Estimated by a model fitted to DFT

With ML-predicted r2SCAN+rVV10, we obtain for V(110)/Cu2O(110) (remark: this method failed a lab check: work of separation) an ideal work of separation (W_sep) of 3.98 J m-2. Calculations on F-43m GaAs(100) on I41/amd BaCu2O2(001) with ML-predicted r2SCAN+rVV10 yield an ideal work of separation (W_sep) of 1.67 J m-2. Calculations on CoGa3(100)/tetragonal BaTiO3(100) with ML-predicted r2SCAN+rVV10 (remark: this method failed a lab check: work of separation) yield an ideal work of separation (W_sep) of 1.65 J m-2. Calculations on Sr3GeO(010)/orthorhombic BiVO4(010) with ML-predicted r2SCAN+rVV10 yield an ideal work of separation (W_sep) of 1.35 J m-2. Calculations on Tc(10-10)/MgAu(110) with ML-predicted r2SCAN+rVV10 yield an ideal work of separation (W_sep) of 3.08 J m-2. With ML-predicted r2SCAN+rVV10, we obtain for C2/m TiO(20-1) on Fm-3m CaTe(100) (remark: this method failed a lab check: work of separation) an ideal work of separation (W_sep) of 0.72 J m-2. With ML-predicted r2SCAN+rVV10, we obtain for ZrPtGe(001)/Li2AgSb(100) (remark: this method failed a lab check: work of separation) an ideal work of separation (W_sep) of 2 J m-2. Calculations on the Si-terminated X1 oxyorthosilicate-type La2SiO5(010)/Al(001) interface with ML-predicted r2SCAN+rVV10 (remark: this method failed a lab check: a work of adhesion's change between two substrates) yield a separation work of 0.95 J m-2. Calculations on Fd-3m LaRu2(100) on R-3m As(0001) with ML-predicted r2SCAN+rVV10 yield an ideal work of separation (W_sep) of 1.88 J m-2. Calculations on Ac(111)/trigonal La2O3(0001) with ML-predicted r2SCAN+rVV10 (remark: this method failed a lab check: work of separation) yield an ideal work of separation (W_sep) of 1.38 J m-2. With ML-predicted r2SCAN+rVV10, we obtain for K2PdCl4(001)/Zr3GeO8(001) an ideal work of separation (W_sep) of 0.25 J m-2. With ML-predicted r2SCAN+rVV10, we obtain for R-3m Ti5Al2C3(0001) on I4/mmm TiGa3(112) an ideal work of separation (W_sep) of 3.76 J m-2.